Compound & Symmetry & Theory & Reflectance dip wavelength [nm] \\
\hline
Sc4BeSiRh18 & P-3m1 & ML-r2SCAN & 445 \\
YRhAu & I4mm & ML-r2SCAN & 495 \\
La2Pt2Si & P4/mbm & ML-r2SCAN & 482 \\
Zr2InSnPt2 & P-31c & ML-r2SCAN & 537 \\
Ba2RhCa & P63/mmc & ML-r2SCAN+rVV10 & 567 \\
TiV2Fe6Rh7 & P4/mmm & ML-r2SCAN & 542 \\
YLa2InC & P4/mmm & ML-r2SCAN & 569 \\
TaMoAs2 & P-6m2 & ML-r2SCAN & 488 \\
Ti2Cu3Si6 & C2/m & ML-r2SCAN & 459 \\
MgB2As & Amm2 & ML-r2SCAN+rVV10 & 511 \\
La6Nd6SiBi14Te3N2 & P31m & ML-r2SCAN+rVV10 & 574 \\
YPdPt & I41/amd & ML-r2SCAN & 590 \\
S6VIr5 & Cmmm & ML-r2SCAN & 510 \\
CaAuAs & F-43m & ML-r2SCAN & 550 \\
Ca2Pd4Ga3Al & P-4m2 & ML-r2SCAN & 475 \\
V2WSn & P42/mmc & ML-r2SCAN & 498 \\
CaInTi4 & F-43m & ML-r2SCAN & 507 \\
Hf4GaAlC2 & P-6m2 & ML-r2SCAN & 477 \\
CaAl & Pm-3m & ML-r2SCAN & 520 \\
NdInZn & P-62m & ML-r2SCAN & 572 \\
Sr2Pd4AlSn3 & P-4m2 & ML-r2SCAN & 455 \\
Y4ThN5 & I4/mmm & ML-r2SCAN & 694 \\
Sc2PtNi & Fm-3m & ML-r2SCAN & 459 \\
LaAuCa & P63/mmc & ML-r2SCAN & 543 \\
ScW2Mo3 & P4/mmm & ML-r2SCAN & 410 \\
Ir2ZrAl & P63/mmc & ML-r2SCAN & 579 \\
In3Cu & P4/mmm & ML-r2SCAN & 602 \\
Fe18Si20Ni27B10 & I-42m & ML-r2SCAN & 528 \\
B2 ScPd & - & ML-r2SCAN & 453 \\
Hf4S3P & P-3m1 & ML-r2SCAN & 473 \\
YTi3PS3 & I4/mmm & ML-r2SCAN & 462 \\
Ru2Si3 & P21/m & ML-r2SCAN & 632 \\